Machine-learning estimates, not calculations

## hexagonal GeO2, vanadium interstitial defect neighboring a Zn substitutional on Ge
surrogate HSE06 hybrid DFT results
binding energy Eb for neutral defects (isolated defects minus complex): 7.15 eV

## SiGe (F-43m), S migration by the interstitial mechanism, ordered zinc-blende, charge +2
estimated r2SCAN meta-GGA results
migration barrier: 1.24 eV

## HfSiO4 (I41/amd), Se on O's site next to interstitial vanadium (V, which isn't a vacancy)
estimated HSE06 hybrid DFT results
binding energy Eb for neutral defects (isolated defects minus complex): 0.7 eV

## monoclinic HfO2 (P21/c), N interstitial defect neighboring the Hf vacancy (N_i–V_Hf)
ML-HSE06 hybrid DFT results
remark: shallow levels aren't counted
transition level ε(−1/−2) measured down from the CBM: 3.57 eV

## HfZrO4 (Pc), Y on Hf's site next to interstitial F, an ordered alloy
ML-estimated HSE06 hybrid DFT results
remark: shallow levels aren't counted
transition level ε(−1/−2) measured from the VBM: 1.36 eV

## α-quartz SiO2 (P3221), Sn substitutional on Si neighboring a Cd substitutional on Si (SnSi–CdSi)
ML-estimated HSE06 hybrid DFT results
remark: shallow levels aren't counted
transition level ε(−1/−2) measured from the VBM: 3.06 eV

## α-Al2O3, F interstitial defect neighboring a Sn substitutional on Al (F_i–Sn_Al)
ML-estimated HSE06 hybrid DFT results
remark: shallow levels aren't counted
transition level ε(+2/+1) measured from the VBM: 0.28 eV

## c-Si, substitutional Se neighboring substitutional Mg (SeSi–MgSi)
ML-estimated HSE06 hybrid DFT results
binding energy Eb for (Mg_Si-Se_Si)^0 from Mg_Si^-1 + Se_Si^+1 (isolated defects minus complex): 2.58 eV

## 4H-SiC (P63mc), N interstitial defect neighboring a Zn substitutional on Si (N_i–Zn_Si)
ML-predicted HSE06 hybrid DFT results
binding energy Eb for (Zn_Si-N_i)^+1 from Zn_Si^0 + N_i^+1 (isolated defects minus complex): 1.95 eV

## A-La2O3, N interstitial defect neighboring a Be substitutional on La (N_i–Be_La)
estimated HSE06 hybrid DFT results
remark: shallow levels aren't counted
transition level ε(+2/+1) measured from the VBM: 1.94 eV

## bixbyite In2O3 (Ia-3), interstitial C next to interstitial Ni
estimated HSE06 hybrid DFT results
binding energy Eb for Fermi level at the host's own trapped hole's level (isolated defects minus complex): -4.13 eV

## monoclinic ZrO2 (P21/c), La on Zr's site next to interstitial Na
ML-HSE06 hybrid DFT results
remark: shallow levels aren't counted
transition level ε(+1/0) measured from the VBM: 0.6 eV

## cubic ZnTe, Te vacancy neighboring a Mg substitutional on Zn (VTe–MgZn)
ML-predicted HSE06 hybrid DFT results
binding energy Eb for (Mg_Zn-V_Te)^+2 from Mg_Zn^0 + V_Te^+2 (isolated defects minus complex): 0.15 eV

## zinc-blende GaAs (F-43m), C on Ga's site next to interstitial H
ML-predicted HSE06 hybrid DFT results
remark: shallow levels aren't counted
transition level ε(+2/0) measured from the VBM: 0.25 eV

## InGaZnO4 (P2/m), Ge on In's site next to Sn on In's site, an ordered alloy
ML-HSE06 hybrid DFT results
binding energy Eb for (Ge_In-Sn_In)^+2 from Ge_In^+1 + Sn_In^+1 (isolated defects minus complex): -0.39 eV

## BN (F-43m), Mg on B's site next to a vacancy of B
surrogate HSE06 hybrid DFT results
binding energy Eb for neutral defects (isolated defects minus complex): 2.29 eV

## cubic Sc2O3 (Ia-3), Zn substitutional on Sc neighboring a Be substitutional on Sc (ZnSc–BeSc)
estimated HSE06 hybrid DFT results
binding energy Eb for neutral defects (isolated defects minus complex): 0.96 eV

## α-BeO, N substitutional on O neighboring a N substitutional on O (NO–NO)
ML-HSE06 hybrid DFT results
remark: shallow levels aren't counted
transition level ε(+3/+2) measured from the VBM: 0.38 eV

## wurtzite GaN (P63mc), C interstitial defect neighboring a Sn substitutional on Ga (C_i–Sn_Ga)
ML-predicted HSE06 hybrid DFT results
binding energy Eb for (Sn_Ga-C_i)^0 from Sn_Ga^+1 + C_i^-1 (isolated defects minus complex): 0.63 eV

## β-Ga2O3, Na interstitial defect neighboring a N substitutional on O (Na_i–N_O)
surrogate HSE06 hybrid DFT results
binding energy Eb for EF = Ev + Eg/2 (isolated defects minus complex): 0.15 eV

## zircon-type ZrSiO4, Mg substitutional on Si neighboring a Lu substitutional on Zr (MgSi–LuZr)
surrogate HSE06 hybrid DFT results
binding energy Eb for neutral defects (isolated defects minus complex): 0.99 eV

## diamond-cubic Ge (Fd-3m), Au on Ge's site next to Si on Ge's site
ML-HSE06 hybrid DFT results
remark: shallow levels aren't counted
transition level ε(−1/−2) measured down from the CBM: 0.06 eV

## anatase TiO2, Y substitutional on Ti neighboring a B substitutional on Ti (YTi–BTi)
ML-estimated HSE06 hybrid DFT results
remark: shallow levels aren't counted
transition level ε(−1/−2) measured from the VBM: 1.45 eV

## beta-Si3N4 (P63/m), C substitutional on Si neighboring a Be substitutional on Si (CSi–BeSi)
ML-HSE06 hybrid DFT results
binding energy Eb for EF = Ev + Eg/2 (isolated defects minus complex): 0.32 eV

## 2H-WS2 (P63/mmc), Cu interstitial defect neighboring a Zn substitutional on W (Cu_i–Zn_W)
surrogate HSE06 hybrid DFT results
remark: shallow levels aren't counted
transition level ε(0/−1) measured down from the CBM: 1.32 eV

## zinc-blende AlAs (F-43m), Sn substitutional on Al neighboring a Se substitutional on As (SnAl–SeAs)
ML-estimated HSE06 hybrid DFT results
binding energy Eb for (Se_As-Sn_Al)^0 from Se_As^+1 + Sn_Al^+1 + 2 e⁻ (isolated defects minus complex): 0.33 eV

## rutile SnO2 (P42/mnm), Fe hopping between interstitial positions, doubly positive
ML-predicted r2SCAN meta-GGA results
migration barrier: 0.69 eV

## ZnSe (F-43m), F migration by the interstitial mechanism, zinc-blende, charge +1
estimated r2SCAN meta-GGA results
migration barrier: 1.08 eV

## wurtzite AlN (P63mc), Ge substitutional on Al neighboring an As substitutional on Al (GeAl–AsAl)
ML-predicted HSE06 hybrid DFT results
binding energy Eb for (As_Al-Ge_Al)^+3 from As_Al^+2 + Ge_Al^+1 (isolated defects minus complex): -1.11 eV

## tetragonal SnO, Li substitutional on Sn neighboring an Al substitutional on Sn (LiSn–AlSn)
ML-estimated HSE06 hybrid DFT results
binding energy Eb for (Al_Sn-Li_Sn)^-2 from Al_Sn^-1 + Li_Sn^-1 (isolated defects minus complex): -0.18 eV